Estimates for ideal, clean interfaces

Calculations on monoclinic Sr₂Ru₃O₁₀(100) grown on tetragonal Cu₂ZnGeSe₄(101) with ML-predicted r2SCAN+rVV10 (remark: this method failed a lab check: work of separation) yield a work of separation W_sep of 0.7 J/m^2.
With ML-predicted r2SCAN+rVV10, we obtain for CsCl-type TlCl(100) grown on pyroxene-type BiGaO₃(001) a work of separation W_sep of 0.34 J/m^2.